Surrogate-model predictions

| Formula | Case | Theory | Remark | Result |
|---|---|---|---|---|
| monoclinic HfO2 | cadmium on the hafnium site paired with substitutional sulfur on the oxygen sublattice | ML-predicted HSE06 | shallow levels aren't counted | location of ε(+2/0) above the valence band edge 2.21 eV |
| 4H-SiC | 1NN complex of substitutional Bi on the C site with one Sn atom in place of a host C atom | ML-predicted HSE06 | - | binding energy (positive if they attract) (between neutral defects) -0.04 eV |